These calculated values have been blurred a little, so none is exact

With approximate HSE06, we obtain for a nearest-neighbor pair of interstitial O and Mg substituting for Si in 4H-SiC a defect-pair binding energy for Mg_Si(0) + O_i(+1) → Mg_Si–O_i(+1) of 1.7 eV.